At the ML-r2SCAN level, the (02-21) surface of Y3Ag2Ga7 in R-3m shows a surface energy of 1.1 J/m^2.

According to ML-r2SCAN+rVV10, Mo(110) on YAlO$_3$(010) (orthorhombic perovskite structure) (remark: this method failed a lab check) has a work of separation W$_{sep}$ of 2.6 J/m^2.

According to ML-r2SCAN, the (100) face of O$_{21}$Sr$_6$Ta$_5$Tl$_2$V in No. 2 has an ionization potential (IP) of 3.2 eV.

According to ML-r2SCAN on a learned potential's paths, interstitial lithium ($\mathrm{Li_{i}}$) diffusion in LiMo$_3$O$_{10}$Rb in No. 62 (ion charge: 1, path: the easiest) has a migration barrier of 0.5 eV.